Formula & Method & Remark & Threshold shift [V] \\
\hline
a-SiO2/a-HfO2 heterostructure with a ternary oxide interlayer of 75 cation% Zr and 25 cation% Ge & ML-r²SCAN & a learned potential made the glass; this method failed a lab check; the HfO2 is largely crystalline & -0.095 \\
a-SiO2/a-HfO2 heterostructure with a ternary oxide interlayer of 75 cation% Lu and 25 cation% Gd & ML-r²SCAN & a learned potential made the glass; this method failed a lab check; the HfO2 is largely crystalline & -0.292 \\
a-SiO2/a-HfO2 heterostructure with a ternary oxide interlayer of 75 cation% In and 25 cation% Y & ML-r²SCAN & a learned potential made the glass; this method failed a lab check; the HfO2 is largely crystalline & -0.210 \\
a-SiO2/a-HfO2 interface with Be–La oxide interlayer (cation ratio 50:50, total cation dose 3.6×10¹⁴ cm⁻²) & ML-r²SCAN & a learned potential made the glass; this method failed a lab check; the HfO2 is largely crystalline & -0.354 \\
a-SiO2/a-HfO2 heterostructure with a ternary oxide interlayer of 75 cation% Ce and 25 cation% Sr & ML-r²SCAN & a learned potential made the glass; this method failed a lab check; the HfO2 is largely crystalline & -0.592 \\
a-SiO2/a-HfO2 heterostructure with a ternary oxide interlayer of 50 cation% Ca and 50 cation% Lu & ML-r²SCAN & a learned potential made the glass; this method failed a lab check; the HfO2 is largely crystalline & -0.593 \\
amorphous SiO2/HfO2 with an oxide layer of 75% Ra and 25% Ce & ML-r²SCAN & a learned potential made the glass; this method failed a lab check; the HfO2 is largely crystalline & -0.909 \\
amorphous SiO2/HfO2 with an oxide layer of 75% Dy and 25% Zr & ML-r²SCAN & a learned potential made the glass; this method failed a lab check; the HfO2 is largely crystalline & -0.311 \\
a-SiO2/a-HfO2 heterostructure with a ternary oxide interlayer of 75 cation% Mo and 25 cation% Sc & ML-r²SCAN & a learned potential made the glass; this method failed a lab check; the HfO2 is largely crystalline & -0.197 \\
a-SiO2/a-HfO2 heterostructure with a ternary oxide interlayer of 50 cation% Ca and 50 cation% Ga & ML-r²SCAN & a learned potential made the glass; this method failed a lab check; the HfO2 is largely crystalline & -0.456 \\
BO_x-inserted amorphous SiO2/HfO2 & ML-r²SCAN & a learned potential made the glass; this method failed a lab check; the HfO2 is largely crystalline & -0.140 \\
a-SiO2/a-HfO2 heterostructure with a ternary oxide interlayer of 50 cation% P and 50 cation% Y & ML-r²SCAN & a learned potential made the glass; this method failed a lab check; the HfO2 is largely crystalline & -0.332 \\